Note: every value here is a machine-learned estimate of the named method's result; none was calculated or measured. Some random noise has been added.

For one Ta atom adsorbed on the sheet paired with the Ag adatom at nearest-neighbour distance in single-layer MoTe2, surrogate HSE gives the association energy (energy released on pairing, with all species neutral) as about -0.5 eV.
The binding energy E_b (neutral pair from neutral constituents, positive = bound) obtained with surrogate HSE for a Bi_O-Se_O pair in HfO2 (Pca21) is 0.4 eV.
With exchange and correlation described by surrogate HSE, the binding energy (positive if they attract) (between neutral defects) for F at the O position adjacent to P at the O position in wurtzite ZnO is 1.6 eV.
In surrogate HSE, the binding energy (positive if they attract) (between neutral defects) associated with a Ca–Ta defect pair (CaN–TaSi) in sinoite (disilicon dinitride oxide) is 4.3 eV.
Note that the surrogate HSE complex binding energy for neutral defects (> 0 is attractive) for a complex of a B interstitial defect and a H interstitial defect in rhombohedral perovskite AlLaO₃ is about 2.20 eV.
We report the surrogate HSE complex binding energy (energy cost of separating the pair) for neutral defects for the complex formed by F substituting for Sb and B substituting for Ga in zinc-blende GaSb (F4̄3m, #216) as 0.37 eV.
The value we adopt for the surrogate HSE E_bind for neutral pair from neutral constituents (positive if bound) of the Cl_O–Na_i complex in cubic Sc2O3 is -0.5 eV.
For reference, the surrogate HSE E_bind (neutral pair from neutral constituents, positive means attraction) for a defect pair of the Mo interstitial and a Na substitutional on Si (Mo_i–Na_Si) in zircon-type hafnium silicate is 8.9 eV.
Surrogate HSE binding energy (positive if they attract) (between neutral defects) for the Al_i–Cd_Ga center in wurtzite gallium nitride: 3.56 eV.
The surrogate HSE pair binding energy (positive means attraction) for neutral pair from neutral constituents for the Clᵢ–Cr(Be) center in bromellite (BeO) is about 5.5 eV.
